Estimated by a model fitted to DFT

With ML-predicted r2SCAN+rVV10, we obtain for Fm-3m TaC(100) on P4/mmm CuAu(001) a work of separation per unit area of 2.95 J/m².
Calculations on cubic MgIn2S4(100) covered by cubic Ta(100) with ML-predicted r2SCAN+rVV10 (remark: this method failed a lab check: work of separation) yield a work of separation per unit area of 2.86 J/m².
With ML-predicted r2SCAN+rVV10, we obtain for cubic Sc3InN(110) covered by tetragonal Ta5Si3(110) a work of separation per unit area of 2.62 J/m².
With ML-predicted r2SCAN+rVV10, we obtain for Fm-3m Pd(100) on Pnma BaCl2(001) (remark: this method failed a lab check: work of separation) a work of separation per unit area of 0.81 J/m².
With ML-predicted r2SCAN+rVV10, we obtain for Pmmn RuB2(100) on Pbcn Mo2C(010) a work of separation per unit area of 4.5 J/m².
Calculations on orthorhombic Cu2HgSiSe4(110) covered by hexagonal Co(10-10) with ML-predicted r2SCAN+rVV10 (remark: this method failed a lab check: work of separation) yield a work of separation per unit area of 1.58 J/m².
With ML-predicted r2SCAN+rVV10, we obtain for cubic CdO(100) covered by orthorhombic Rb2S3(010) a work of separation per unit area of 0.5 J/m².
With ML-predicted r2SCAN+rVV10, we obtain for rhombohedral NdAlO3(11-20) covered by orthorhombic Sc2S3(001) a work of separation per unit area of 1.03 J/m².
Calculations on hexagonal CaIn2P2(0001) covered by trigonal La2O2S(0001) with ML-predicted r2SCAN+rVV10 yield a work of separation per unit area of 0.82 J/m².
With ML-predicted r2SCAN+rVV10, we obtain for Immm Nb3B4(101) on P63/mmc AuSn(10-11) a work of separation per unit area of 2.85 J/m².
With ML-predicted r2SCAN+rVV10, we obtain for cubic YMg(100) covered by cubic YH2(111) a work of separation per unit area of 1.44 J/m².
Calculations on P4/mmm CuAu(101) on Pmmn TaNi3(010) with ML-predicted r2SCAN+rVV10 yield a work of separation per unit area of 3.53 J/m².
With ML-predicted r2SCAN+rVV10, we obtain for rhombohedral SnSb2Te4(0001) covered by triclinic HfZrO4(001) [baddeleyite (001)] a work of separation per unit area of 0.4 J/m².
Calculations on cubic Co(111) covered by orthorhombic Ga(111) with ML-predicted r2SCAN+rVV10 yield a work of separation per unit area of 3.22 J/m².
Calculations on orthorhombic Ca2Ga2O5(010) covered by hexagonal LiPd(0001) with ML-predicted r2SCAN+rVV10 (remark: this method failed a lab check: work of separation) yield a work of separation per unit area of 2.41 J/m².
Calculations on orthorhombic Ca2SiO4(100) covered by cubic Fe(100) with ML-predicted r2SCAN+rVV10 (remark: this method failed a lab check: work of separation) yield a work of separation per unit area of 0.72 J/m².
Calculations on P3121 BaZnO2(01-12) on P4/nmm AgLaOS(001) with ML-predicted r2SCAN+rVV10 yield a work of separation per unit area of 0.97 J/m².
Calculations on Ta2O5(111) with a CoAl(110) overlayer with ML-predicted r2SCAN+rVV10 (remark: this method failed a lab check: a work of adhesion's change between two substrates) yield an interface separation energy of 1.29 J/m².
With ML-predicted r2SCAN+rVV10, we obtain for rhombohedral LaCuO3(10-14) covered by cubic V3Ge(110) a work of separation per unit area of 6.16 J/m².
With ML-predicted r2SCAN+rVV10, we obtain for cubic SnTe(110) covered by hexagonal V2AlC(0001) (remark: this method failed a lab check: work of separation) a work of separation per unit area of 2.27 J/m².
With ML-predicted r2SCAN+rVV10, we obtain for I41/a BaMoO4(112) on R-3m Ge4As2Te7(0001) a work of separation per unit area of 0.41 J/m².
With ML-predicted r2SCAN+rVV10, we obtain for cubic CaTe(100) covered by trigonal Er2O2Se(0001) a work of separation per unit area of 0.51 J/m².
With ML-predicted r2SCAN+rVV10, we obtain for cubic LiGa(100) covered by cubic NdCd(100) a work of separation per unit area of 1.81 J/m².
With ML-predicted r2SCAN+rVV10, we obtain for Cmcm CrB(010) on Pnma BaCu2S2(100) (remark: this method failed a lab check: work of separation) a work of separation per unit area of 3 J/m².